# Properties predicted by machine learning for materials that may not exist (not simulated directly)

We ran ML-r²SCAN+rVV10 on monolayer BiOI on Cu3Au(111) and found that its Wad (unrelaxed) is 0.47 J/m².

We ran ML-r²SCAN on Ba3 O7 Sr4 in R3̄m (temperature: 300) and found that its direction-averaged phonon thermal conductivity of the isotopically pure crystal at room temperature from the Boltzmann transport equation with r2SCAN is 2.83 W/m-K.

We ran ML-PBEsol+SOC on Ir1 Ni1 Te4 in P2/m and found that its bulk resistivity at room temperature is 29.2 micro-ohm cm.

We ran ML-r²SCAN on Lu1 O2 S1 Sc1 in P4mm and found that its low-frequency dielectric constant is 12.8.

When ordered Sr₁.₇₅Ca₀.₂₅MnNbO₆ in I4/mmm is calculated with ML-r²SCAN+U, the average electron effective mass is 0.76 m_e.

We ran ML-r²SCAN+rVV10 with HSE06 band edges on a film of Sb(0001) on LiTaO₃(101̄0) and found that its electron injection barrier is 1.78 eV.

We ran ML-r²SCAN with HSE06 band edges on W on the Zn site in C2 O13 W2 Zn3 in I4̄ (remark: further charges may be stable) and found that its acceptor level (0/-1) above Ev is 4.40 eV.

We ran ML-HSE06+SOC on the interface of In₀.₅₆₂₅Al₀.₁₈₇₅Ga₀.₂₅As with Al₀.₃₇₅In₀.₆₂₅As, (001) orientation, at the in-plane lattice constant of InP (remark: this method failed a lab check) and found that its valence band discontinuity ΔEv (positive if higher in the first layer) is 0.07 eV.

When amorphous Al46Si38Sr16 oxynitride with 29% N is calculated with an ML model of a learned potential, the density is 3.13 g/cm3.

When As5 La6 Sb1 in C2/m is calculated with ML-r²SCAN, quasi-harmonic to first order, the average linear CTE at room temperature (r2SCAN) is 10.0 ppm/°C.

When TaNi2 on α-Ga2O3(0001) is calculated with ML-r²SCAN with HSE06 band edges (remark: this method failed a lab check), the electron injection barrier is 0.41 eV.

When O14 Sc1 Si4 Y3 in Cmcm (at T = 300 K) is calculated with ML-r²SCAN+U, the lattice thermal conductivity κl in the absence of isotopic disorder is 4.8 W/m-K.